We take the ML-estimated highest zone-centre phonon frequency of N$_2$Zn(SeO$_4$)$_2$ to be 1184 cm⁻¹.